Properties predicted by machine learning for materials that may not exist:

According to ML-DFT (r2SCAN), tin in silver at 900 K has a grain-boundary segregation free energy ΔG_seg of -0.1 eV.
According to ML-r²SCAN and r²SCAN+rVV10, wurtzite-stannite MnCu2SiSe4 has a low-frequency dielectric constant of 10.